Formula, Symmetry, Theory, max. thickness-mode k² [%]
Na2BeSi2O6, R3, ML-DFT-r2SCAN, 1.32